Estimates, from a fitted model

Students should remember that K2O17U2V2 has an ML-estimated volume per atom of 15.35 Å³.